Neural-network predictions for real and hypothetical materials (not calculations):

ML-r²SCAN predicts that Nb2GaC (#194) has a mean linear CTE at 300 K of 6.8 ppm/K.

ML-r2SCAN, quasi-harmonic to first order gives Sr2PdOs3 (#166) a mean linear thermal expansion coefficient at 300 K from r2SCAN of 9.8 ppm/K.

ML-r2SCAN, quasi-harmonic to first order predicts that K3Na3Y2Se8 (#29) has a mean linear thermal expansion coefficient at 300 K from r2SCAN of 24.6 ppm/K.

ML-r2SCAN, quasi-harmonic to first order predicts that Ba3Sc10TiO20 (#12) has a mean linear thermal expansion coefficient at 300 K from r2SCAN of 8.7 ppm/K.

ML-r2SCAN, quasi-harmonic to first order predicts that Hf8Zr7PtO32 (P-43m) has a mean linear thermal expansion coefficient at 300 K from r2SCAN of 9.5 ppm/K.

ML-r2SCAN+rVV10, quasi-harmonic to first order gives ZrSc6Ag2AsP4S4 (R-3m) a mean linear thermal expansion coefficient at 300 K from r2SCAN of 12.0 ppm/K.

ML-r2SCAN, quasi-harmonic to first order predicts that NiWB2 (Pmmn) has a mean linear thermal expansion coefficient at 300 K from r2SCAN of 6.3 ppm/K.

ML-r2SCAN, quasi-harmonic to first order gives Hf3Th6N8 (#162) a mean linear thermal expansion coefficient at 300 K from r2SCAN of 6.8 ppm/K.

ML-r2SCAN, quasi-harmonic to first order gives GdNbO4 (C2/c) a mean linear thermal expansion coefficient at 300 K from r2SCAN of 10.4 ppm/K.

ML-r2SCAN, quasi-harmonic to first order predicts that Zr2Ta2CoGe4 (#107) has a mean linear thermal expansion coefficient at 300 K from r2SCAN of 8.4 ppm/K.

ML-r2SCAN, quasi-harmonic to first order gives MnPt4Al3 (C2/m) a mean linear thermal expansion coefficient at 300 K from r2SCAN of 10.8 ppm/K.

ML-r²SCAN predicts that AgZnGaSe3 (Cm) has a mean linear CTE at 300 K of 7.1 ppm/K.

ML-r²SCAN gives YB2 (#191) a mean linear CTE at 300 K of 6.6 ppm/K.

ML-r2SCAN, quasi-harmonic to first order predicts that HoAlO3 (R-3c) has a mean linear thermal expansion coefficient at 300 K from r2SCAN of 7.7 ppm/K.

ML-r²SCAN gives CsRbZrO3 (#15) a mean linear CTE at 300 K of 15.8 ppm/K.

ML-r2SCAN+rVV10, quasi-harmonic to first order gives S2ZnSiTe4 (#121) a mean linear thermal expansion coefficient at 300 K from r2SCAN of 12.8 ppm/K.

ML-r2SCAN, quasi-harmonic to first order predicts that MgNiZn (#63) has a mean linear thermal expansion coefficient at 300 K from r2SCAN of 16.8 ppm/K.

ML-r2SCAN, quasi-harmonic to first order gives Sn3SbAs2 (#139) a mean linear thermal expansion coefficient at 300 K from r2SCAN of 16.0 ppm/K.

ML-r²SCAN gives LiZrPtTl (F-43m) a mean linear CTE at 300 K of 12.0 ppm/K.

ML-r2SCAN, quasi-harmonic to first order predicts that PuFeGa2 (#63) has a mean linear thermal expansion coefficient at 300 K from r2SCAN of 15.3 ppm/K.

ML-r2SCAN, quasi-harmonic to first order gives TiIn2 (#194) a mean linear thermal expansion coefficient at 300 K from r2SCAN of 14.1 ppm/K.

ML-r2SCAN+rVV10 predicts that ordered Al0.8In0.2As (#72) has a mean linear CTE at 300 K of 4.8 ppm/K.

ML-r²SCAN predicts that MnIn2Zr2S6 (#12) has a mean linear CTE at 300 K of 19.9 ppm/K.

ML-r2SCAN, quasi-harmonic to first order gives LiZr2N3 (#71) a mean linear thermal expansion coefficient at 300 K from r2SCAN of 10.5 ppm/K.